Q: What does ML-r2SCAN+rVV10 give for Ca2Sr4N3I3 [P-3m1]?
A: The in-plane (ab) hole effective mass is 7.7 m0.

Task: estimate the ML-r2SCAN+rVV10 and r2SCAN result for BaSrZnTe3 [Pnma].
Answer: total infrared intensity 886 km/mol

Task: estimate the ML-r2SCAN+rVV10 result for R-3m As(0001) on R-3m Ca2AsI(0001).
Answer: minimum distance across the interface d_min 3.58 Å

Task: estimate the ML-r²SCAN result for a neutral N vacancy in Y3N2Ge3 [Cmcm] (N-rich).
Answer: E_f (unrelaxed) 3.04 eV